Formula	Symmetry	Functional	Result
BaLaS2F	P4/nmm	ML-r2SCAN+rVV10	effective mass of conduction electrons within the a–b plane 0.3 m_e
Sr9Ca7SnSb14	C2/m	ML-r2SCAN+rVV10	mean imaginary part of the interband dielectric function from 800 to 2500 nm 6